Machine-learning estimates, not calculations

Q: What does ML-estimated HSE06 give for the B_Zr-N_O pair in baddeleyite (ZrO2) (remark: shallow levels aren't counted)?
A: The CBM-referenced depth of ε(+6/+4) is 4.5 eV.

Task: estimate the estimated HSE06 result for a nearest-neighbor pair of a P_Ce substitution and substitutional As on the Ce sublattice in fluorite CeO2 (remark: shallow levels aren't counted).
Answer: ε(0/-2) measured down from the conduction band edge 0.48 eV